Task: estimate the ML-r²SCAN with HSE06 band edges result for Ti on Nb's site in La2TiNbN5 in Cmc21 (in the growth that favours it most) (remark: further charges may be stable).
Answer: E<sub>form</sub> (E<sub>F</sub> at midgap) 0.35 eV

Task: estimate the ML-r2SCAN meta-GGA result for LaYGa4 in Pmma.
Answer: estimated band gap 0.00 eV

Q: What does ML-r2SCAN meta-GGA give for trigonal Ba<sub>3</sub>Fe<sub>2</sub>TeO<sub>9</sub> in P-3m1?
A: The B<sub>0</sub> is 140 GPa.

Task: estimate the ML model of the study of adsorption in HSE06 (starting from r²SCAN's structures) result for monoclinic Ta<sub>3</sub>MnGa<sub>2</sub>Fe(20-1) surface in C2/m.
Answer: HSE06 adsorption energy of O -2.03 eV

Task: estimate the ML-r²SCAN+rVV10 with HSE06 band edges result for P63/mmc Zr(0001) on P63/mmc MoTe2(0001) (remark: this method failed a lab check).
Answer: n-type barrier height 0.44 eV

Q: What does ML-r2SCAN meta-GGA give for a neutral O-site vacancy (V<sub>O</sub>) in monoclinic CrSi<sub>11</sub>O<sub>25</sub> in C2 (in the oxygen-rich limit)?
A: The defect formation energy is 2.44 eV.

Task: estimate the ML-r2SCAN meta-GGA result for a neutral Zn vacancy in CaAu4Zn2 in I4/mmm (Zn-rich).
Answer: defect formation energy 0.84 eV

Q: What does ML-r²SCAN+rVV10 with HSE06 band edges give for TaN (100)/1L α-In<sub>2</sub>Se<sub>3</sub> (tetrahedral In down) (remark: this method failed a lab check)?
A: The n-type barrier height is 0.15 eV.